Estimates, from a fitted model

For each compound: ML-estimated band gap [electron volts]; ML-estimated volume per atom [Å³]; ML-estimated total thermal conductivity [W/(cm K)]; ML-estimated dielectric constant ε_∞
BaCd3F8: 6.70 14.34 0.0141 2.36
Mn0.2Co0.8Al2O4: 3.83 9.59 0.076 3.31
PrSe3Y: 1.62 26.1 0.0124 7.8
K1.25Bi7.25Pb3.5Se14.25S0.75: 0.49 28.6 0.0060 17.7
Sr0.5Zn0.5Se: 2.63 25.8 0.0125 5.7
cobalt(III) oxide (Co2O3) (space group Ia-3, No. 206): 1.53 9.03 0.166 7.9
LuH6C3O8.96Se0.04: 4.29 10.29 0.0189 2.55
RbTeF2Cl (space group Pm-3m): 3.02 24.5 0.0079 3.09
CuSn0.08W0.92Se4: 0.93 23.4 0.0248 9.8
K4Pb3Ti4Br4O4: 1.24 22.6 0.0091 5.8
SrYCuSe3: 2.10 24.2 0.0139 6.4
Pb0.9Hg0.1Te: 0.27 33.0 0.0113 30.8
KCoSb: 0.39 28.3 0.0439 8.8
Cs4HgI6: 3.32 48.9 0.00355 3.25
Al5CuSn4Se12: 1.59 25.8 0.0100 7.7
Ce0.5Sm0.5O1.9: 3.21 13.60 0.073 5.1
SrBaZnSb2: 0.61 33.1 0.0096 10.3
TlSmS2: 2.03 26.7 0.0120 7.0
CsScZnS3: 2.80 24.8 0.0138 4.91
Rb2AgBBr6 (space group I4/m): 3.23 31.7 0.00372 3.42
Sr0.02Ba0.98Na2SnS4: 3.20 25.8 0.0126 4.35
Sr0.9Ba0.1CdSbF: 1.21 23.8 0.0139 8.4
Rb2AgIn(ClBr2)2: 2.81 31.5 0.0050 3.37
NaSnAs0.25P0.75 (space group P63mc): 0.86 25.9 0.0194 9.1